These calculated values have been blurred a little, so none is exact.

The approximate HSE functional places the highest transition-state energy among solute hops for diffusion of the Y$_\text{Al}$-V$_\text{Al}$ complex in AlN (charge state -3) at about 0.70 eV.
In the approximate r²SCAN description of the Mg-Ti pair (MgHf–TiHf) in ordered Hf$_{0.5}$Zr$_{0.5}$O$_{2}$ (Pc, modeled as an ordered alloy), the (4−/3−) thermodynamic transition level above the valence band edge is 4.46 eV.
According to approximate r²SCAN, the [0 0 1] migration barrier for F migration by the interstitial mechanism in SnO2 (P42/mnm, rutile, charge -1) equals about 0.25 eV.
With exchange and correlation described by approximate r²SCAN, the migration energy (E$_{m}$) for three-dimensional transport for Cl diffusing interstitially in ZnSe (charge state -1) is 0.98 eV.
The electron Schottky barrier that approximate r2SCAN+rVV10 with HSE06 band edges assigns to CsCl-type NdZn(111) on top of rhombohedral Ca$_{2}$Pt$_{3}$O$_{8}$(0001) (remark: this method failed a lab check: a barrier's change between two metals on one substrate; 4f levels left out) is 0.7 eV.
For the hole Schottky barrier for a film of Sr$_{5}$Si$_{3}$ on InGaP$_{2}$(001) (remark: this method failed its lab check), the approximate r2SCAN with HSE06 band edges value is about 0.19 eV.
The approximate r2SCAN (VASP, relaxed) data give the ΔΦ$_{Bn}$ for the amorphous Ti$_{0.62}$(Si,Ge)0.38 contact to Si$_{0.5}$Ge$_{0.5}$ with Ge replaced by P at film site 2 (neighbouring atoms 4 Ti, 1 Ge and 1 Si, sample 2) as about 0.10 eV.
